Estimates from a network trained on simulations for materials that may not exist (not first-principles results)

ML-HSE gives the (100) orthorhombic K5P3O10 surface (space group Fmmm, No. 69) (from the bulk band edges) an ionization energy of 5.95 eV.
ML-r2SCAN+rVV10 gives amorphous ZnO–SiO2 (89 mol% ZnO, 11 mol% SiO2) (remark: a learned potential made the glass) a density of 5.09 g/cm³.
ML-r2SCAN+U+rVV10 gives a (10-1) slab of monoclinic strontium aluminum vanadium oxide (SrAlVO5) (space group C2/c, No. 15) an ionization energy of 6.77 eV.
ML-r²SCAN predicts that amorphous (Ta2O5)0.371(TiO2)0.485(Nb2O5)0.144 (remark: a learned potential made the glass) has a static dielectric constant of 22.7.
ML-HSE06 with spin–orbit coupling gives the GaPSb (Sb content 25%)/SiGe (Ge content 21.875%) heterojunction, strained to Si (001) (remark: this method failed a lab check) an electron barrier from the first layer into the second of -0.34 eV.
ML-RPBE gives a (0001) slab of hexagonal SrPd6Al4 intermetallic (space group P-6m2, No. 187) an adsorption energy of CO by RPBE of -1.06 eV.
ML-r2SCAN+rVV10 predicts that hexagonal Na9B6Te2H28 (space group P63/mmc, No. 194) has an estimated band gap of 0.04 eV.
ML-r2SCAN+rVV10 gives C40 NbGe2(10-10) covered by cubic MgS(100) (remark: this method failed a lab check) a work of separation of 1.10 J/m².
ML-r²SCAN predicts that monoclinic yttrium zinc indium selenide (Y8Zn3In4Se15) (space group P2/m, No. 10) has a mean electron effective mass of 0.65 m_e.
ML-r²SCAN predicts that triclinic C15H14N2OS (space group P-1, No. 2) (remark: without LO-TO splitting) has a highest zone-center phonon frequency of 3206 cm-1.
ML-HSE gives orthorhombic Cd3Si6P4O22 (space group C222, No. 21) an electronic permittivity of 2.59.
ML-r2SCAN+U gives a (001) slab of orthorhombic zinc iron chromium oxide (ZnFeCrO4) (space group Imma, No. 74) a surface energy of 1.48 J/m2.